# ML estimates (not first-principles results)

Nb2FePtZn2 (I-42d) by ML-r²SCAN -> vibrational free energy at 50 K 31.4 meV/atom
Li2SeS4 (Fddd) by ML-r²SCAN -> vibrational free energy at 50 K 39.7 meV/atom
NpTi2ZnF11 (C2/m) by ML-r²SCAN -> vibrational free energy at 50 K 47.9 meV/atom
YCuO3 (Pbcm) by ML-r2SCAN+U -> vibrational free energy at 50 K 66.6 meV/atom
Sn3TeS8 (P63mc) by ML-r2SCAN+U -> vibrational free energy at 50 K 35.5 meV/atom
Co8TeSe3S12 (P1) by ML-r2SCAN+U -> vibrational free energy at 50 K 43.6 meV/atom
NaSmZnTe3 (Cmcm) by ML-r2SCAN+rVV10 -> vibrational free energy at 50 K 17.7 meV/atom
BaCo2GeO6 (C2/m) by ML-r2SCAN+U -> vibrational free energy at 50 K 75.3 meV/atom
TaO(TeO4) (Pnma) by ML-r2SCAN+U -> vibrational free energy at 50 K 68.1 meV/atom
MnHf(AsO4)2 (I-4m2) by ML-r2SCAN+U -> vibrational free energy at 50 K 73.9 meV/atom
FrPdF6 (P-1) by ML-r²SCAN -> vibrational free energy at 50 K 47.6 meV/atom
Pb2NiNpO8 (Cmmm) by ML-r2SCAN+U -> vibrational free energy at 50 K 57.9 meV/atom
LiMnMoO4F (C2/c) by ML-r²SCAN -> vibrational free energy at 50 K 64.9 meV/atom
KSc2Te4 (P2/m) by ML-r2SCAN+rVV10 -> vibrational free energy at 50 K 21.0 meV/atom
ZrSiTe4 (Cmc21) by ML-r2SCAN+rVV10 -> vibrational free energy at 50 K 25.8 meV/atom
Sr3Te2Se (Immm) by ML-r2SCAN+rVV10 -> vibrational free energy at 50 K 18.1 meV/atom
Ba3LaAlGeO8 (P21/m) by ML-r²SCAN -> vibrational free energy at 50 K 56.0 meV/atom
Sr2SiS4 (Pnma) by ML-r2SCAN+rVV10 -> vibrational free energy at 50 K 40.6 meV/atom
BaH2 (Pnma) by ML-r²SCAN -> vibrational free energy at 50 K 93.4 meV/atom
Ni2Co2AlSb (I-42d) by ML-r²SCAN -> vibrational free energy at 50 K 37.7 meV/atom
Zn3Cd3Te4S2 (Pm) by ML-r2SCAN+rVV10 -> vibrational free energy at 50 K 24.0 meV/atom
La3Ge (P42/n) by ML-r²SCAN -> vibrational free energy at 50 K 14.9 meV/atom
VWSe2S2 (P-6m2) by ML-r2SCAN+rVV10 -> vibrational free energy at 50 K 43.8 meV/atom
Cs3GaTe3 (P21/c) by ML-r2SCAN+rVV10 -> vibrational free energy at 50 K 11.8 meV/atom
KNa2LaN2 (I4/mmm) by ML-r²SCAN -> vibrational free energy at 50 K 36.7 meV/atom
HgMn(SeO4)2 (C2/m) by ML-r2SCAN+rVV10 -> vibrational free energy at 50 K 68.1 meV/atom
YZn2AsN4 (C2/m) by ML-r²SCAN -> vibrational free energy at 50 K 67.4 meV/atom
Mg2CdGe2As8 (P1) by ML-r²SCAN -> vibrational free energy at 50 K 31.0 meV/atom
SiAs2Se4 (R-3m) by ML-r2SCAN+rVV10 -> vibrational free energy at 50 K 25.0 meV/atom
AsO(SO4) (Pnma) by ML-r2SCAN+U -> vibrational free energy at 50 K 90.4 meV/atom
Ba3H5I (Cmcm) by ML-r2SCAN+rVV10 -> vibrational free energy at 50 K 82.1 meV/atom
CuZnO2 (Cmme) by ML-r²SCAN -> vibrational free energy at 50 K 56.5 meV/atom